These calculated values have been blurred a little, so none is exact

1. 4H-SiC (P63mc), Be on Si's site next to Ga on Si's site: approximate HSE charge-state transition level (-3/-2) referenced to the VBM 2.06 eV
2. HfZrO$_4$ (Pc), W–Sr complex (W$_{Hf}$–Sr$_{Hf}$), compositionally ordered alloy: approximate HSE charge-state transition level (-1/0) referenced to the VBM 2.95 eV
3. ferroelectric orthorhombic HfO$_2$, vacancy on the O sublattice (V$_{O}$): approximate HSE charge-state transition level (0/+1) referenced to the VBM 3.29 eV
4. c-Si, Sn–Au complex (Sn$_{Si}$–Au$_{Si}$): approximate HSE charge-state transition level (-1/0) referenced to the VBM 0.41 eV
5. wurtzite GaN, vacancy–Sc complex (V$_{Ga}$–Sc$_{Ga}$): approximate HSE (remark: Sc_Ga–v_Ga can rearrange into a lower defect) charge-state transition level (-2/-1) referenced to the VBM 2.03 eV
6. alpha-Al$_2$O$_3$ (R$\bar{3}$c), Zn–La complex (Zn$_{Al}$–La$_{Al}$): approximate HSE (remark: the host may rearrange around La_Al–Zn_Al(+2)) charge-state transition level (+1/+2) referenced to the VBM 0.47 eV